Approximate values from a learned model for known or invented materials (not simulated directly)

- Th2Tl4GeTe12Pb5 (P-1), temperature: 300: ML-r²SCAN+rVV10 average LTC at 300 K excluding isotope scattering, from r2SCAN Boltzmann transport calculations 0.33 W/mK
- triclinic BaLa3As3S (P1), at 300 K: ML-r²SCAN+rVV10 isotopically pure lattice thermal conductivity 3.8 W/mK
- orthorhombic BaCa2O3 (Cmcm), at 300 K: ML-r2SCAN meta-GGA isotopically pure lattice thermal conductivity 4.5 W/mK
- monoclinic Rb2RaCd2O4 (C2/m), at 300 K: ML-r2SCAN meta-GGA isotopically pure lattice thermal conductivity 1.36 W/mK
- monoclinic Bi2W3O12 (P21/c), at 300 K: ML-r2SCAN meta-GGA isotopically pure lattice thermal conductivity 1.27 W/mK
- tetragonal K3CoH4Br (P4/nmm), temperature: 300: ML-r2SCAN meta-GGA average LTC at 300 K excluding isotope scattering, from r2SCAN Boltzmann transport calculations 1.48 W/mK
- orthorhombic RbLiMnTe2 (Pnc2), temperature: 300: ML-r2SCAN meta-GGA average LTC at 300 K excluding isotope scattering, from r2SCAN Boltzmann transport calculations 1.15 W/mK
- Cs3K2RbSe3S3 (Pmm2), at 300 K: ML-r2SCAN meta-GGA isotopically pure lattice thermal conductivity 0.49 W/mK
- Ca11Si2Tc2SeO24 (Pmm2), at 300 K: ML-r2SCAN meta-GGA isotopically pure lattice thermal conductivity 1.64 W/mK
- FrZnF3 (Pm-3m), at 300 K: ML-r2SCAN meta-GGA isotopically pure lattice thermal conductivity 2.81 W/mK
- tetragonal Nd10S19 (P42/n), at 300 K: ML-r2SCAN meta-GGA isotopically pure lattice thermal conductivity 2.59 W/mK
- monoclinic Ga2F5 (C2/c), at 300 K: ML-r²SCAN+U isotopically pure lattice thermal conductivity 2.78 W/mK
- tetragonal copper(II) gallate (I41/a), at 300 K: ML-r2SCAN meta-GGA isotopically pure lattice thermal conductivity 14.3 W/mK
- hexagonal RhBO3 (P6322): ML-r2SCAN meta-GGA average LTC at 300 K excluding isotope scattering, from r2SCAN Boltzmann transport calculations 54 W/mK
- Al2WO5 (R-3m), temperature: 300: ML-r2SCAN meta-GGA average LTC at 300 K excluding isotope scattering, from r2SCAN Boltzmann transport calculations 26.1 W/mK
- Sr3CaTm4F20 (R3m), at 300 K: ML-r²SCAN+rVV10 isotopically pure lattice thermal conductivity 1.88 W/mK
- orthorhombic Cs2Pt3S4 (Fddd), at 300 K: ML-r2SCAN meta-GGA isotopically pure lattice thermal conductivity 2.63 W/mK
- tetragonal YLiTe2 (P-421m), at 300 K: ML-r²SCAN+rVV10 isotopically pure lattice thermal conductivity 2.52 W/mK
- rhombohedral K3Y3USe8 (R-3m), at 300 K: ML-r²SCAN+rVV10 isotopically pure lattice thermal conductivity 2.26 W/mK
- tetragonal Pr2ReO5 (I4/m), at 300 K: ML-r2SCAN meta-GGA isotopically pure lattice thermal conductivity 6.2 W/mK
- tetragonal Tb2TiO5 (I4/m): ML-r2SCAN meta-GGA average LTC at 300 K excluding isotope scattering, from r2SCAN Boltzmann transport calculations 5.9 W/mK
- Li4Y3AsS8 (R-3m), temperature: 300: ML-r²SCAN+rVV10 average LTC at 300 K excluding isotope scattering, from r2SCAN Boltzmann transport calculations 1.50 W/mK
- Zn4Se3O (Pmn21), temperature: 300: ML-r2SCAN meta-GGA average LTC at 300 K excluding isotope scattering, from r2SCAN Boltzmann transport calculations 8.6 W/mK
- Mg3ZnSe4 (Pmn21), temperature: 300: ML-r²SCAN+rVV10 average LTC at 300 K excluding isotope scattering, from r2SCAN Boltzmann transport calculations 12.3 W/mK
- orthorhombic SrNdGaO4 (Pna21), at 300 K: ML-r2SCAN meta-GGA isotopically pure lattice thermal conductivity 2.52 W/mK
- orthorhombic ordered Li1.5K0.5Se (Ibam): ML-r2SCAN meta-GGA average LTC at 300 K excluding isotope scattering, from r2SCAN Boltzmann transport calculations 2.57 W/mK
- CaMgAl4C2N2 (P-1), temperature: 300: ML-r2SCAN meta-GGA average LTC at 300 K excluding isotope scattering, from r2SCAN Boltzmann transport calculations 17.6 W/mK
- orthorhombic CsPuMnBr3Cl3 (Cmmm), at 300 K: ML-r²SCAN+U isotopically pure lattice thermal conductivity 0.58 W/mK
- monoclinic Gd2Si4CN6 (P21/c), temperature: 300: ML-r2SCAN meta-GGA average LTC at 300 K excluding isotope scattering, from r2SCAN Boltzmann transport calculations 3.3 W/mK
- monoclinic Cs3GeTeS3 (C2/m), at 300 K: ML-r2SCAN meta-GGA isotopically pure lattice thermal conductivity 0.35 W/mK
- monoclinic C3H9N9O2 (P21), at 300 K: ML-r2SCAN meta-GGA isotopically pure lattice thermal conductivity 1.82 W/mK
- tetragonal Ba3Ca9Mg3Sb2P8 (P-4m2), at 300 K: ML-r²SCAN+rVV10 isotopically pure lattice thermal conductivity 2.59 W/mK